formula, functional, remark, electron barrier height [eV]
"ZrIr₂ on Si(001), with Cl segregated at the interface", ML-r2SCAN with HSE06 band edges, this method failed a lab check, 0.47